Machine-learning estimates, not calculations

tetragonal TiGa$_{3}$ (001) with a tetragonal SrGa$_{4}$ (112) overlayer was studied in ML-predicted r²SCAN+rVV10, where its ideal work of separation (W$_{sep}$) equals 2.09 J/m^2.

Within ML-predicted r²SCAN+rVV10, Ba(110) on TiC(001) (rock salt structure) (remark: this method has passed no lab check, and failed one on pairs that react) is found to have a separation work of 1.38 J/m^2.

Within ML-predicted r²SCAN+rVV10, Fm-3m NdSe(100) on P-6m2 NbN(10-11) is found to have an ideal work of separation (W$_{sep}$) of 2.07 J/m^2.

orthorhombic CaSO$_{4}$ (010) with a cubic PbS (100) overlayer was studied in ML-predicted r²SCAN+rVV10, where its ideal work of separation (W$_{sep}$) equals 0.25 J/m^2.

tetragonal InGaAs$_{2}$ (112) [zincblende (110)] with a cubic HfC (100) overlayer was studied in ML-predicted r²SCAN+rVV10 (remark: this method failed a lab check: work of separation), where its ideal work of separation (W$_{sep}$) equals 1.05 J/m^2.

Within ML-predicted r²SCAN+rVV10, Fm-3m Ag(110) on Pnma SrNbO3(100) is found to have an ideal work of separation (W$_{sep}$) of 1.57 J/m^2.

Within ML-predicted r²SCAN+rVV10, D0a TaNi$_{3}$ (010) with a hexagonal PdTe (10$\bar{1}$1) overlayer is found to have an ideal work of separation (W$_{sep}$) of 3.08 J/m^2.

Within ML-predicted r²SCAN+rVV10, orthorhombic Si$_{2}$N$_{2}$O (110) with an orthorhombic TiSi (210) overlayer (remark: this method failed a lab check: work of separation) is found to have an ideal work of separation (W$_{sep}$) of 2.01 J/m^2.